Machine-learning estimates, not calculations

Crystal  Symmetry  Case  Functional  Remark  Result
4H-SiC  -  P on Si's site next to Se on C's site  surrogate HSE06  shallow levels aren't counted  transition level above valence band (+1/0) 3.11 eV
hexagonal La2O3  -  C substituting for La next to an empty La lattice site  ML-predicted HSE06  shallow levels aren't counted  (-4/-6) level measured from the valence band maximum 4.46 eV
bixbyite Y2O3  -  Al in place of one Y atom next to a Co_i interstitial  ML-predicted HSE06  shallow levels aren't counted  ε(+2/+1) referenced to the valence band edge 2.54 eV
bixbyite In2O3  Ia-3  O on In's site next to interstitial F  ML-predicted HSE06  shallow levels aren't counted  +2/+1 thermodynamic level (from VBM) 0.41 eV
diamond cubic Si  Fd-3m  Pt at a Si site paired with a N interstitial  estimated HSE06  shallow levels aren't counted  transition level above valence band (+1/0) 0.34 eV
zinc-blende ZnTe  -  Mn at an interstitial site with the C_i defect as its nearest neighbour  ML-predicted HSE06  shallow levels aren't counted  transition level above valence band (0/-1) 1.37 eV
β-Ga2O3  -  Zn at a site normally held by Ga and the Si-on-O substitution side by side  surrogate HSE06  shallow levels aren't counted  location of ε(+3/+1) above the valence band edge 2.74 eV
monoclinic ZrO2  P21/c  B on the Zr sublattice and the Nb_Zr substitutional defect side by side  estimated HSE06  shallow levels aren't counted  +2/+1 charge-state transition energy above the VBM 0.57 eV